Surrogate-model predictions

Crystal, Functional, Remark, Ideal work of separation [J m⁻²]
Cmcm ScGe(010) on F-43m BN(110), ML-r2SCAN+rVV10, this method failed a lab check: work of separation, 1.8
hexagonal VP(10-10)/cubic LuIr2(110), ML-r2SCAN+rVV10, -, 3.4
orthorhombic W2C(101)/rhombohedral RbTmO2(0001), ML-r2SCAN+rVV10, this method failed a lab check: work of separation, 0.6
orthorhombic KO(110)/cubic SrSe(100), ML-r2SCAN+rVV10, -, 0.4
cubic LuS(100)/orthorhombic ZrSi(010), ML-r2SCAN+rVV10, -, 2.1
trigonal Zr5Te6(11-20)/cubic AlAs(110), ML-r2SCAN+rVV10, this method failed a lab check: work of separation, 1
Pnma TiB(001) on Fm-3m MgSe(100), ML-r2SCAN+rVV10, this method failed a lab check: work of separation, 1.4
orthorhombic Ge2ON2(100)/cubic PbTiO3(110), ML-r2SCAN+rVV10, -, 2.8
YF3(111) (β-YF3 structure) with a Be(0001) overlayer, ML-r2SCAN+rVV10, this method failed a lab check: a work of adhesion's change between two substrates, 0.5
orthorhombic PtGe(001)/hexagonal Hf(10-10), ML-r2SCAN+rVV10, -, 3.9
rhombohedral MoS2(0001)/cubic NaF(100), ML-r2SCAN+rVV10, -, 0.3
cubic LaH2(111)/trigonal MgCl2(0001), ML-r2SCAN+rVV10, this method failed a lab check: work of separation, 0.3
hexagonal Tc(0001)/TaN(10-10) [P-6m2], ML-r2SCAN+rVV10, -, 3.3
monoclinic TiS3(10-1)/cubic RuSi(110), ML-r2SCAN+rVV10, -, 1.4
trigonal Sb2Te(0001)/hexagonal Hf(0001), ML-r2SCAN+rVV10, -, 1.9
rhombohedral KErTe2(10-14)/trigonal La2O2S(01-11), ML-r2SCAN+rVV10, -, 0.6
orthorhombic NiSb2(110)/cubic TiIr3(110), ML-r2SCAN+rVV10, -, 3.9
Fm-3m HfB12(111) on P-31c Ti3O(0001), ML-r2SCAN+rVV10, -, 8.7
tetragonal Co2B(101)/tetragonal Bi2MgO6(100), ML-r2SCAN+rVV10, this method failed a lab check: work of separation, 3.4
cubic TmAu(111)/cubic Cu(100), ML-r2SCAN+rVV10, -, 2.7
orthorhombic SrZnO2(001)/orthorhombic MgNb2O6(100), ML-r2SCAN+rVV10, -, 1.7
Fd-3m Lu2Sn2O7(110) on P4/nmm LaOF(100), ML-r2SCAN+rVV10, -, 1.3
tetragonal XeF2(101)/tetragonal HgI2(001), ML-r2SCAN+rVV10, -, 0.1
tetragonal FePd(001)/cubic Nb(110), ML-r2SCAN+rVV10, -, 4.9